Estimated by a model fitted to DFT

{"compound": "monoclinic HfO2", "system": "N interstitial immediately neighbouring substitutional In on the Hf site", "method": "ML-predicted HSE06", "remark": "shallow levels aren't counted", "+1/0 charge-state transition energy above the VBM [eV]": 2.34}
{"compound": "wurtzite AlN", "system": "nearest-neighbour configuration of a single H interstitial and Se on the N sublattice", "method": "ML-estimated HSE06", "remark": "shallow levels aren't counted", "transition level above valence band (+2/0) [eV]": 2.61}
{"compound": "alpha-Al2O3", "space_group": "R-3c", "system": "carbon substituting for aluminum paired with a beryllium atom at an interstitial site", "method": "surrogate HSE06", "remark": "shallow levels aren't counted", "transition level for -1/-2 relative to the VBM [eV]": 6.33}
{"compound": "4H-SiC", "system": "K atom occupying a C site next to Sn at a Si site", "method": "ML-HSE06", "remark": "shallow levels aren't counted", "0/-1 level relative to the VBM [eV]": 1.51}